ML estimates for materials that may not exist.

| compound | space group | method | result |
|---|---|---|---|
| BaPdPtGa | R3m | ML-r2SCAN | plasma frequency ωp 4.5 eV |
| Ti2Ga3Al | I-4m2 | ML-r2SCAN | plasma frequency ωp 3.3 eV |
| Rb3Sc7Zr3S15 | Cc | ML-r2SCAN | plasma frequency ωp 1.9 eV |
| SrZnAg4BiSb3 | P-4m2 | ML-r2SCAN | plasma frequency ωp 3.7 eV |
| NiGaAl | Pnma | ML-r2SCAN | plasma frequency ωp 5.8 eV |
| Y10Ta3Te12Mo2 | R3m | ML-r2SCAN | plasma frequency ωp 1.4 eV |
| Pr2Mn2Co54Pt9 | R-3m | ML-r2SCAN | plasma frequency ωp 3.4 eV |
| CoSi3 | P-3m1 | ML-r2SCAN | plasma frequency ωp 5.0 eV |
| Ca8PdGe2 | C2/m | ML-r2SCAN | plasma frequency ωp 1.7 eV |
| Y4ScMn3Ga24 | P21/m | ML-r2SCAN | plasma frequency ωp 2.7 eV |
| ZrCoGaAl4 | P4/mmm | ML-r2SCAN | plasma frequency ωp 4.7 eV |
| Sc2RhCu5 | I4/mmm | ML-r2SCAN | plasma frequency ωp 3.9 eV |
| YRhGe | Pnma | ML-r²SCAN, from the Fermi surface | ⟨ħω_p⟩ 3.0 eV |
| Sc2PdGa2 | C2/m | ML-r2SCAN | plasma frequency ωp 3.0 eV |
| Sr2Ba4Sn3Zn | P-4m2 | ML-r2SCAN | plasma frequency ωp 1.0 eV |
| Cl4V2Ga3C3 | C2/c | ML-r2SCAN | plasma frequency ωp 1.7 eV |